A fitted model's guesses for possibly hypothetical materials (not simulated directly)

formula; symmetry; method; static dielectric constant
AlAsMoO7; #62; ML-r2SCAN meta-GGA; 7
Tl(HSeO3)(SeO3); #9; ML-r²SCAN and r²SCAN+rVV10; 10
rubidium actinium tantalum oxide (RbAcTa2O7); #123; ML-r²SCANh; 44
CaC2O2N2; Cc; ML-r2SCAN meta-GGA; 10
Y2HfO5; Cmcm; ML-PBE0; 11
stannite-type Cu2FeGeSe4; -; ML-r²SCAN and PBEsol+U; 15
SrBiO3; R-3; ML-r2SCAN meta-GGA; 30
CsRbNa2Tc2F12; #8; ML-r2SCAN meta-GGA; 6.0
C11H18O4; #4; ML-r²SCAN and r²SCAN+rVV10; 3.6
RbScHBP2O9; P-1; ML-r2SCAN meta-GGA; 7
CuBGeSe4; #82; ML-r2SCAN meta-GGA; 11
lead scandium fluoride (PbScF7); #11; ML-r2SCAN meta-GGA; 10
La2GeTe4; #55; ML-r²SCAN and r²SCAN+rVV10; 36
potassium cesium zinc oxide (KCsZnO2); #10; ML-r2SCAN meta-GGA; 10
neodymium scandium aluminum oxide (Nd2ScAlO6); #14; ML-HSE06 hybrid DFT; 21
strontium indium phosphide (SrIn2P2); #194; ML-r²SCAN and r²SCAN+rVV10; 16
KCa4Hf4Ni7Sb8; #1; ML-r²SCAN+rVV10; 20
Na5TiO4Cl; #36; ML-r2SCAN meta-GGA; 7
SnGe2Si2; #82; ML-r2SCAN meta-GGA; 15
cesium zinc tin telluride (Cs2ZnSnTe4); #15; ML-r²SCAN and r²SCAN+rVV10; 10
RbCa(HSO3)2Br; #13; ML-r2SCAN meta-GGA; 6.1
Pb4Pd3TiO12; R3m; ML-HSE06 hybrid DFT; 52
indium scandium phosphide (InSc3P4); #215; ML-r²SCANh; 11
potassium vanadium iodide (KVI6); #15; ML-r²SCAN+rVV10; 23